Estimates for ideal, clean interfaces

ML-r²SCAN+rVV10 run on Ti(0001) on Ti-ended Ti2AlC(0001) (211 MAX structure) (remark: this method has passed no lab check, and failed one on pairs that react) finished: work of separation = 4.25 J m-2
ML-r²SCAN+rVV10 run on CsPbBr3(010) [Pnma] on AlP(110) [F-43m] finished: work of separation = 0.67 J m-2
ML-r²SCAN+rVV10 run on Fm-3m Pt(100) on Fm-3m KH(110) (remark: this method failed a lab check: work of separation) finished: work of separation = 2 J m-2
ML-r²SCAN+rVV10 run on WN(0001) [P-6m2] on Al(111) [Fm-3m] finished: work of separation = 5.4 J m-2